Estimates, from a fitted model

# ML-estimated lattice constant c [angstroms]; ML-estimated bulk modulus [GPa]; ML-estimated melting point [K]
trigonal GdCrTeO6 (space group P-31c, trigonal) | 7.44, 150, 2024
hexagonal DyMg2Cu8.28Bi0.72 (space group P6_3/mmc, hexagonal) | 9.23, 96, 1194
hexagonal ordered In0.5Ga0.5 (space group P6_3/mmc, hexagonal) | 7.90, 46.5, 350
tetragonal Cs0.6Rb0.4Na2AsS4 (space group I-42m, tetragonal) | 9.60, 21.7, 894
Sr3Dy2O5I2 (space group I4/mmm) | 18.34, 58, 1932
tetragonal K2MoF6 (space group P4_22_12, tetragonal) | 6.68, 25.9, 893
hexagonal V2P0.56O0.44C (space group P6_3/mmc, hexagonal) | 14.23, 235, 2387
tetragonal BaNi1.89Co0.11As2 (space group I4/mmm, tetragonal) | 13.04, 65, 1405
NdMn4.7Fe1.3Ge6 (space group P6/mmm) | 7.48, 125, 1421
tetragonal HfSnS (space group P4/nmm, tetragonal) | 8.97, 120, 1738
La2Co16.6Ti0.4 (space group R-3m) | 11.89, 130, 1507
rhombohedral CuS3I (space group R-3m, rhombohedral) | 14.50, 21.4, 607
tetragonal Nd2Si2.07Al0.5O3.93N3.5 (space group P-42_1m, tetragonal) | 5.48, 145, 1830
Si0.75Ge0.25C (space group R3m) | 22.30, 214, 2473
hexagonal La6FeBi2 (space group P-62m, hexagonal) | 5.54, 43.9, 1331
hexagonal DyV6Sn5.25In0.75 (space group P6/mmm, hexagonal) | 10.20, 113, 1611